compound; space group; system; functional; remark; result
Al2InN3; Cmc21, #36; (0 1 0) face; ML-r2SCAN meta-GGA; -; E_vac − E_VBM 5.55 eV
AgMg(110) on BaO-ended BaTiO3(001) (cubic perovskite structure); -; -; ML-r2SCAN+rVV10; this method failed a lab check; reversible work per unit area to separate the interface into two free surfaces 0.64 J/m²
AlInAu; R-3m, #166; -; ML-r2SCAN meta-GGA; -; formation enthalpy -0.34 eV atom⁻¹
β-AlGaO3/β-(AlxGa1−x)2O3 (x = 0.75) interface, pseudomorphic on β-Ga2O3(010); -; -; an ML model of a dielectric-dependent hybrid + SOC; this method failed a lab check; E_c(second layer) - E_c(first layer) 0.38 eV